ML-r2SCAN+rVV10 predicts that a BaS(100)/cubic CdS(100) stack (remark: this method failed a lab check) has a work per unit area to separate the interface into two free surfaces of 0.77 J/m^2.
ML-r2SCAN+rVV10 with HSE06 band edges predicts that Fe₃Si(100)/TlInSe₂(100) (remark: this method failed a lab check) has an E_c − E_F at the interface of 0.13 eV.
ML-r2SCAN+rVV10 predicts that C₂₉N₂₆B₂₅H₂₀ glass (2.766 g/cc) (remark: a learned potential made the glass) has a Young's modulus of elasticity of 424 GPa.
ML-r²SCAN predicts that Cs₂HgGe (#63) (evaluated at temperature T = 300 K) has a lattice thermal conductivity κ_pure of isotopically pure material of 0.44 W/(m·K).